These calculated values have been blurred a little, so none is exact

polar orthorhombic hafnia (space group Pca2₁), Y–C defect pair (Y_Hf–C_O) by approximate hybrid DFT (HSE06) -> pair binding energy for neutral defects (energy released on pairing) 2.52 eV
monoclinic ZrO2 (space group P21/c), Sr on Zr's site next to interstitial H by approximate hybrid DFT (HSE06) -> pair binding energy for (Sr_Zr–Hᵢ)⁻¹ formed from Sr_Zr⁻² + Hᵢ⁺¹ (energy released on pairing) 0.94 eV